ML estimates for materials that may not exist:

Calculations on EuSi2 on InGaAs2(110) with ML-r2SCAN yield an interfacial energy γ of -0.2 J/m².
With ML-r2SCAN, we obtain for HfB2 on top of GaP(001) an interfacial energy γ of 1.6 J/m².
Calculations on YZn on SiGe(110) with ML-r2SCAN yield an interfacial energy γ of -0.7 J/m².
Calculations on Pd on top of GaP(110) with ML-r2SCAN yield an interfacial energy γ of -1.7 J/m².
With ML-r2SCAN, we obtain for MgRh on top of InGaP2(001) an interfacial energy γ of -0.2 J/m².
With ML-r2SCAN, we obtain for HfGa3 on top of In2AsP(001) an interfacial energy γ of 0.7 J/m².
Calculations on V4As3 on Si(111), with segregated S with ML-r2SCAN yield an interfacial energy γ of 0.7 J/m².
With ML-r2SCAN, we obtain for CoSi2 on top of Cd2SeTe(001) an interfacial energy γ of 1.6 J/m².